Neural-network predictions for possibly hypothetical materials

ML-DD-r²SCANH run on In4B6O15 in R3 finished: predicted band gap = 6.79 eV